Values estimated by a neural network for known or invented materials (not first-principles results).

With ML-HSE06 hybrid DFT, we obtain for rhombohedral GdNiAl4Ge2 in R-3m a predicted band gap of 0.00 eV.

Calculations on tetragonal Na3Al10Ga5Te24 in I-42d with ML-TASK yield a predicted band gap of 2.47 eV.

With ML-r2SCAN meta-GGA, we obtain for cubic Cs2BeTiO4 in F-43m an electronic permittivity of 3.44.

Calculations on ZnHf(AlO3)2 in R-3 with ML-r2SCAN+rVV10 yield a bulk modulus of 195 GPa.

Calculations on a vacant vanadium site in orthorhombic Cd2VN3 in Cmc2_1 (in the growth environment that most promotes this defect) with ML-r2SCAN with HSE06 band edges (remark: further charges may be stable) yield a formation energy with Fermi level in mid gap of 4.00 eV.

With ML-r2SCAN+rVV10, we obtain for bilayer CdF(OLi) (remark: this method failed a lab check) a work of separation of 0.394 J/m².

Calculations on V3Si on amorphous Al2O3 with ML-r2SCAN meta-GGA (remark: a learned potential made the glass; this method failed a lab check) yield an effective work function of 3.97 eV.

Calculations on orthorhombic Cu4Nb7Mo5O24 in Amm2 with ML-r2SCAN meta-GGA yield a shear modulus of 60 GPa.

Calculations on interstitial N in Sr3NF3 in R3 with ML-r2SCAN with HSE06 band edges (remark: further charges may be stable) yield a transition level above valence band (+1/0) of 1.47 eV.

Calculations on tetragonal Sr7Cu8MnO16 in I-4m2 with ML-r2SCAN+U and HSE06 yield an electronic permittivity of 4.67.

With ML-r2SCAN meta-GGA, we obtain for a tetragonal Fe3Zr2Ge2(001) slab in I4/mmm an adsorption energy of CO by r2SCAN of -1.22 eV.

Calculations on a rhombohedral Nb4VCo3N(0001) slab in R-3m with ML-r2SCAN meta-GGA yield a surface energy of 2.64 J/m2.

Calculations on 48.2TiO2-47.1SiO2-4.7Ta2O5 glass (mol%) with ML-HSE06 hybrid DFT (remark: a learned potential made the glass) yield a predicted gap with tail states of 4.42 eV.

With ML-r2SCAN with HSE06 band edges, we obtain for hydrogen at an interstitial site in orthorhombic Na3LiO4 in Cmc2_1 (remark: further charges may be stable) a transition level above valence band (0/-1) of 1.62 eV.

With ML-r2SCAN with HSE06 band edges, we obtain for V on ZnO(0001) (remark: this method failed a lab check) an electron barrier of -0.56 eV.

With ML-r2SCAN meta-GGA, we obtain for monoclinic KNa2Cl3·2H2O in C2/c (remark: without LO-TO splitting) a highest zone-center phonon frequency of 3696 cm-1.